compound	symmetry	case	theory	remark	result
InSi23	Pm-3n	-	ML-r2SCAN meta-GGA	without LO-TO splitting	highest Γ-point phonon frequency 482 cm^-1
Mg₂Co₂I	P3	-	ML-r2SCAN+D4	-	heat of formation -0.1 eV per atom
Na2TiAs2	P-3m1	(10-10) surface	ML-r2SCAN+rVV10	-	work function Φ 2.8 eV
Ba₂Sr₇Ca₇Cu₁₆O₃₂	Pm	-	ML-r2SCAN+U	-	estimated band-gap energy 0.8 eV
Mg₃Hf/a-ZrO₂ gate stack, with 4.5 interfacial O atoms per nm²	-	-	ML-r2SCAN meta-GGA	a learned potential made the glass	unrelaxed work of separation 3.4 J/m2
Sr₂Ca₇N₆	Cm	-	ML-r2SCAN meta-GGA	-	bulk modulus K 65 GPa
Co2Be2B	P-3m1	(0001) surface	ML-RPBE	-	ΔE_C (RPBE) 2.4 eV
(010) Ga₂Al₂GeSb₂Te surface	P222	-	ML-r2SCAN+rVV10	-	ionization potential 4.9 eV